Estimates, from a fitted model

# ML-estimated low-frequency dielectric constant; ML-estimated atomic volume [Å³]; ML-estimated energy of formation [eV/atom]
YTiNbCl6 (space group Pbcn) 7.9 24.4 -1.9
Pd2CrLa3O8 18.5 12.98 -2.7
CaBa2O2Cl2 12.8 22.7 -3.1
HoGeNbO6 18.7 11.77 -2.9
Al0.6In0.4N 10.3 12.16 -1.0
monoclinic RbKSO4 (space group #9) 6.3 16.60 -2.1
Hg2ZnSO6 10.7 13.90 -1.2
SiPb2Br2O3 21.1 21.1 -1.8